Approximate values from a learned model for known or invented materials (not simulated directly).

When crystalline ZrTi on amorphous ZrO2 with 2 O/nm² between them is calculated with ML-r²SCAN (remark: a learned potential made the glass), the unrelaxed work of adhesion is 4.5 J m-2.
When Er2Nb3O10(SeO3)2·Ba2O (P21/m) is calculated with ML-r²SCAN, the electron band mass is 9 m_e.
When YInO3/KTa0.5Nb0.5O3 on PbZrO3(001) is calculated with an ML model of a dielectric-dependent hybrid+SOC (remark: this method failed a lab check), the valence band offset of YInO₃ with respect to KTa₀.₅Nb₀.₅O₃ is -0.2 eV.
We ran ML-r2SCAN with HSE06 band edges on the pentavanadium trisilicide–H-terminated diamond(110) interface (remark: this method failed a lab check) and found that its electron barrier height is 4.9 eV.
When amorphous In78Fe12Si10 oxide is calculated with ML-r²SCAN (remark: a learned potential made the glass), the dielectric constant κ (static) is 15.
We ran ML-r²SCAN on BaSr4Ca (C2/m) and found that its modulus of rigidity is 6 GPa.
When CrWO6 (P21/c) is calculated with ML-r2SCAN+rVV10, the hole mass is 4 m_e.
When a (101)-oriented surface of orthorhombic RbCaSCl (Pnma) is calculated with ML-r²SCAN, the E_vac − E_VBM is 4.4 eV.
We ran ML-r²SCAN on the (001) surface of MoNi2Cu (C2/m) and found that its workfunction is 4.8 eV.
We ran ML-r2SCAN+rVV10 with HSE06 band edges on IGZO(11-20) (R3m) contacted by PtCoO₂(01-12) (R-3m) (remark: this method failed a lab check) and found that its electron barrier height is 0.6 eV.
When a Pt_Bi center in rhombohedral Bi₂TeS₂ (R3m) (in the growth that favours it most) is calculated with ML-r2SCAN+rVV10 with HSE06 band edges (remark: further charges may be stable), the formation energy (E_F = E_g/2) is 1.1 eV.
We ran ML-r²SCAN on amorphous Ga74Ir22Ge4 oxide (remark: a learned potential made the glass) and found that its dielectric constant κ (static) is 12.
When cubic NaCa₄B₃N₆ (Im-3m) is calculated with ML-r²SCAN (remark: without LO-TO splitting), the ω_max(Γ) is 1754 1/cm.
When a single ruthenium impurity atom in gold is calculated with ML-r²SCAN, the ΔH_sol (elemental solute reference) is 1.4 eV.
We ran ML-r²SCAN on lutetium on an a-ZrO₂ substrate, interfacial oxygen 7 nm⁻² (remark: a learned potential made the glass) and found that its unrelaxed work of adhesion is 4.9 J m-2.
When orthorhombic Mg₁₁Nb₄Zn₄O₂₄ (Pmmn) is calculated with ML-r²SCAN (remark: without LO-TO splitting), the ω_max(Γ) is 767 1/cm.
When I41/amd Zr9S2(001) on P4/nmm AgLaOS(001) is calculated with ML-r2SCAN+rVV10 with HSE06 band edges (remark: this method failed a lab check), the electron barrier height is 0.5 eV.
We ran ML-r2SCAN+rVV10 with HSE06 band edges on platinum(111) in contact with calcium zirconate (001) (orthorhombic perovskite structure) and found that its electron barrier height is 2.6 eV.
We ran ML-r²SCAN on Sr16HgGe7Te32 (P2/m) and found that its estimated energy gap is 0.4 eV.
We ran ML-HSE06, on the structure from r2SCAN on orthorhombic Y₂ScH₃O₃ (Imm2) and found that its HSE06 electronic dielectric constant is 4.3.
When Ca₃Au on an a-SiO₂ substrate is calculated with ML-r²SCAN (remark: a learned potential made the glass; this method failed a lab check), the effective work function is 3.0 eV.
When monoclinic Ti₆WAl₅ (P2/m) is calculated with ML-r²SCAN, the Drude plasma frequency is 2.1 eV.
When the a-Er₀.₅Zr₀.₅O₁.₅N₀.₁₇/4H-SiC interface is calculated with ML-r2SCAN with hybrid band edges (remark: a learned potential made the glass; this method failed a lab check; 4f levels left out), the electron injection barrier is 0.1 eV.
When a-Zr₂₂Ge₁₁.₃O₆₆.₇ is calculated with ML-r2SCAN+rVV10 (remark: a learned potential made the glass), the modulus of elasticity is 113 GPa.